Predictions of a model fitted to DFT for possibly hypothetical materials.

Crystal & Symmetry & Functional & Surface energy per unit area [J m⁻²] \\
\hline
Ga4SiO8 (20-1) surface & C2/m & ML-DFT (r2SCAN) & 0.87 \\